Estimates for ideal, clean interfaces

Formula  Theory  Remark  Work of separation [J/m²]
P-3m1 Ta2C(0001) on P4/mmm TaRu(110)  ML-predicted r2SCAN+rVV10  -  5.6
tetragonal TaO2(101) on rhombohedral Bi(0001)  ML-predicted r2SCAN+rVV10  -  0.6
monoclinic Nb6C5(110) on orthorhombic RuB2(100)  ML-predicted r2SCAN+rVV10  -  3.7
P21212 Pd7Se4(110) on Pmmn Cu3Ge(001)  ML-predicted r2SCAN+rVV10  -  2.2
interface between La(001) and Al2O3(11−20) (corundum structure)  ML-predicted r2SCAN+rVV10  this method failed a lab check: a work of adhesion's change between two substrates  1.4
P42/mnm MgF2(100) on Cmc21 Zn2PN3(100)  ML-predicted r2SCAN+rVV10  -  0.4
orthorhombic Fe3Al2Si4(021) on hexagonal Ti(10-10)  ML-predicted r2SCAN+rVV10  -  4.6
cubic BaNbO3(110) on tetragonal AgAlSe2(103)  ML-predicted r2SCAN+rVV10  this method failed a lab check: work of separation  1.3
P-4m2 HgCdTe2(100) [zincblende (110)] on I4/mmm Ba2ZnN2(110)  ML-predicted r2SCAN+rVV10  -  0.7
cubic VH2(111) on orthorhombic NbB(001)  ML-predicted r2SCAN+rVV10  -  3.1
Fm-3m Al(100) on Pnma Pd3B(001)  ML-predicted r2SCAN+rVV10  -  3.3
orthorhombic Pd3S(001) on rhombohedral NaInS2(10-14)  ML-predicted r2SCAN+rVV10  this method failed a lab check: work of separation  1.3
Heusler Co2MnSn(100) on rock-salt HoAs(100)  ML-predicted r2SCAN+rVV10  -  3
I-42d MgGeAs2(100) on Pnnm InS(101)  ML-predicted r2SCAN+rVV10  -  0.8
hexagonal Hf5Ge3(10-11) on hexagonal Ti2InN(10-10)  ML-predicted r2SCAN+rVV10  -  2
F-43m TiCoSb(100) on Cmcm Sr3Sn2O7(100)  ML-predicted r2SCAN+rVV10  -  1.4